Estimates, from a fitted model

# ML-estimated Young modulus [GPa]; ML-estimated maximum zone-centre phonon frequency [cm⁻¹]
Co6Tc7 | 340 260
ScGaSnO5 | 190 810
Ca3Ge2S7 | 53 430
Rh0.5Ta0.5C0.94 | 320 840
Ge4W3 | 320 280
Mg3WO5Br2 | 61 940
Cr4Zr5Mg5In12Si6 | 130 360
Ta0.51Fe0.49 | 260 290
TiNb4As4C | 230 490
SmMn2Ge1.27Si0.73 | 160 360
Nb3.5Ge0.5 | 200 250
AuH10F2O | 14 3100
ZrBiZn | 120 220
Cu2Ge (No. 58) | 110 250
TiB0.591Pt1.379 (No. 191) | 250 570
MgRu | 150 310